Estimates, from a fitted model

For each compound: ML-estimated optical dielectric constant; ML-estimated bulk modulus [GPa]; ML-estimated enthalpy of formation [eV/atom]; ML-estimated static dielectric constant
Gd0.22Zr0.78O1.9 is 4.6 169 -3.8 23
Eu3Ge3S17SiV4 is 6.9 48.7 -1.2 13
Mn7TaO12 is 6.3 173 -2.2 18
Cs6Mn3O10Sr is 3.6 43.2 -2.0 11
CaCl8Cu3 is 3.5 20.4 -1.3 5.7
S4Se5Zn9 is 5.6 71 -1.0 9
CaBaGaO4 is 3.5 98 -2.8 15
Pb1.83Mg0.19Nb1.81O6.39 is 5.7 89 -2.3 80